Estimates, from a fitted model

Exercise 4. Use the fact that the ML-estimated work function of EuSe6 is 4.74 eV.